Estimates, from a fitted model

For each compound: ML-estimated bulk modulus [gigapascals]; ML-estimated volume per atom [Å³]
Ca2ZnS3 is 58 21.8
PtAu4C4 is 100 15.37
Ti2Ru2Cd is 150 15.74
Hf0.9Zr0.1C0.967 is 240 12.81
BeCl is 21 18.08
MnTiO4 is 160 10.39
Nd2Ti2Se7 is 68 23.2
CaFeSbF is 65 18.57
Ca3Sr4B3O9F5 is 90 13.43
Co2.3Mn0.7Lu is 130 14.72
K1.12Na0.88MgC2O6 is 56 11.75
Rh4Ni is 250 13.30
BaV0.04Br0.96F is 42 25.3
NaSi2BiPbO7 is 64 14.20
Nb0.33Mo0.67 is 250 16.59
Nb2Li3 is 43 18.35
CN6Sr4Y2 is 79 17.71
Nd2Dy6Ta3In3O24 is 170 13.10
SrPr3Ni3O15 is 120 12.67
Ba5Nd2O13Sb2 is 120 16.20
SiNiO3 is 140 10.12
Li3B is 27 15.05
CdB2Se4 is 57 20.3
ScF is 80 14.61
Sc2CuTe4 is 51 27.4
KCdPO4 is 56 14.16
MgGeP2 is 71 21.9
Fe0.95Mg0.05Se2 is 110 17.05
Ta0.1Ti0.9H1.5 (space group Fm-3m, No. 225) is 130 8.23
LaS0.95Se0.05 is 90 24.9
ZnGeO3 (space group Pmma, No. 51) is 90 11.56
CoNa2SO5 is 55 12.24